orthorhombic Sb₂Te₃ (Pnma, #62), (1 0 0) surface | ML-r²SCAN+rVV10 | E_vac − E_VBM 4.95 eV
CuInMo2O8 (P-1), Fe on Cu's site | ML-r²SCAN with HSE06 band edges (remark: further charges may be stable) | transition level ε(1+/0) measured from the VBM 1.44 eV
orthorhombic Li₂Se (Pnma, #62), (0 1 1) surface | ML-r²SCAN+rVV10 | surface energy 0.49 J/m2
tetragonal Nb₆Mo₄N₅O₅ (P4/mmm, #123), (0 0 1) surface | ML-r²SCAN | surface energy 0.86 J/m2
tetragonal Nb₄CrSb₄ (I4/m, #87) | ML-r²SCAN | estimated energy band gap 0.00 eV
rhombohedral Sr₂Hf₇O₁₆ (R-3, #148) | ML-r²SCAN | ε_elec from r2SCAN 4.26
Hf₃Rh₅ on a 4H-SiC (0001) substrate | ML-r²SCAN | γ_int 1.57 J/m2
β-Al0.25In0.25Ga1.5O3/β-Al0.5Ga1.5O3 on β-Al1.5Ga0.5O3(−201) | an ML model of a dielectric-dependent hybrid+SOC (remark: this method failed a lab check) | conduction band step from β-Al₀.₂₅In₀.₂₅Ga₁.₅O₃ to β-Al₀.₅Ga₁.₅O₃ 0.35 eV
Zn₀.₆₈₇₅Mg₀.₃₁₂₅S₀.₁₈₇₅Se₀.₈₁₂₅/AlSb grown on InP(001) | ML-HSE06+SOC (remark: this method failed a lab check) | conduction band step from Zn₀.₆₈₇₅Mg₀.₃₁₂₅S₀.₁₈₇₅Se₀.₈₁₂₅ to AlSb 0.35 eV
trigonal Ba₂MgO₃ (P-3m1, #164), phosphorus replacing oxygen (P_O), Δμ at the growth limit of lowest defect ΔH_f | ML-r²SCAN with HSE06 band edges (remark: further charges may be stable) | formation energy with the Fermi level at midgap 2.13 eV
orthorhombic Sn(SH)₂S (Pnc2, #30) | ML-r²SCAN+rVV10 | electron band mass 0.44 m0
orthorhombic MgTe₂O₅ (010) on a tetragonal AgAlSe₂ (103) substrate | ML-r²SCAN+rVV10 (remark: this method failed a lab check) | work of separation 0.93 J/m2
amorphous Al0.7La0.3O1.5 on monolayer WS2 | ML-r²SCAN with hybrid band edges (remark: a learned potential made the glass; this method failed a lab check) | conduction band step from WS₂ to Al₀.₇La₀.₃O₁.₅ 2.66 eV
RbNbO3 (C2/m), Pd on Nb's site | ML-HSE06 (remark: further charges may be stable) | transition level ε(0/1-) measured from the VBM 1.80 eV
SnP₃ on a CdTe (001) substrate | ML-r²SCAN | γ_int 0.57 J/m2
tetragonal KNaMgSiO₄ (I-4, #82) | ML-HSE06 | formation energy per atom -2.50 eV/atom
tetragonal La₃Sn₂Sb₃Te₂ (P4/mmm, #123) | ML-r²SCAN+rVV10, quasi-harmonic to first order | mean linear thermal expansion coefficient at room temperature from r2SCAN 13.8 ppm/K
monoclinic Ni₂Sb₂O₇ (C2/m, #12), (1 1 0) surface | ML-r²SCAN | adsorption energy of OH calculated with the r²SCAN functional 1.31 eV
P63/mmc Tb(0001) on Cmcm Ta3N5(001) | ML-r²SCAN+rVV10 with HSE06 band edges (remark: this method failed a lab check; 4f levels left out) | barrier height Φ_Bn 0.06 eV
melt-quenched amorphous magnesium aluminum oxynitride (Mg₀.₆₄Al₀.₃₆O₀.₇₄₅N₀.₂₉) | ML-r²SCAN (remark: a learned potential made the glass) | estimated band gap including tail states 2.47 eV
ScNi₂ on an InAlAs₂ (110) substrate | ML-r²SCAN with HSE06 band edges (remark: this method failed a lab check) | barrier height Φ_Bn 0.33 eV
monoclinic C₁₄H₈CuN₈ (Cc, #9), (1 1 -1) surface, from the bulk band edges | ML-HSE06 | E_vac − E_VBM 7.19 eV
HfW3Cr4 (Pmmm) | ML-r²SCAN | Drude plasma frequency 4.79 eV
C15 YRh₂ (110) on a cubic LaAlO₃ (110) substrate | ML-r²SCAN+rVV10 with HSE06 band edges (remark: this method failed a lab check) | barrier height Φ_Bn 1.19 eV
LuZnGaO4 (P2/m), (010) surface | ML-r²SCAN | surface energy 0.90 J/m2
monoclinic BaBiBO₄ (P2₁/m, #11), neutral oxygen vacancy defect (Vac_O), O-rich limit | ML-HSE06 | E_f 3.49 eV
amorphous Si43Al30B27 oxynitride with 17% N | ML-r²SCAN (remark: a learned potential made the glass) | static k value 5.36
β-Al₀.₇₅In₀.₅Ga₀.₇₅O₃/β-Ga₂O₃ grown on β-Al₀.₂₅Ga₁.₇₅O₃(−201) | an ML model of a dielectric-dependent hybrid+SOC (remark: this method failed a lab check) | conduction band step from β-Al₀.₇₅In₀.₅Ga₀.₇₅O₃ to β-Ga₂O₃ -0.16 eV
AgGa₆N₆Zn₄O₂ (2L) | ML-r²SCAN+rVV10 (remark: this method failed a lab check) | work of separation 0.407 J/m2
orthorhombic Ca₃AsN (Pnma, #62), T = 300 K | ML-r²SCAN+rVV10 | monoisotopic lattice thermal conductivity 2.85 W/m-K
β-Ga₀.₅Al₁.₅O₃/β-Al₁.₂₅In₀.₅Ga₀.₂₅O₃ grown on β-Al₀.₅Ga₁.₅O₃(−201) | an ML model of a dielectric-dependent hybrid+SOC (remark: this method failed a lab check) | conduction band step from β-Al₁.₅Ga₀.₅O₃ to β-Al₁.₂₅In₀.₅Ga₀.₂₅O₃ -0.68 eV
orthorhombic ScMnAlO₅ (Pbam, #55) | ML-HSE06 | optical dielectric constant 4.71